{"formula": "NbPd3/F-terminated diamond(100) interface", "xc": "ML-r2SCAN", "specific interfacial energy [J/m²]": -2.14}
{"formula": "ZrPt3/InGaAs2(001) interface", "xc": "ML-r2SCAN", "specific interfacial energy [J/m²]": 1.00}
{"formula": "La2Ni3/6H-SiC(000-1) interface", "xc": "ML-r2SCAN", "specific interfacial energy [J/m²]": 0.85}
{"formula": "Cr3Ga/InP(100) interface", "xc": "ML-r2SCAN", "specific interfacial energy [J/m²]": 1.14}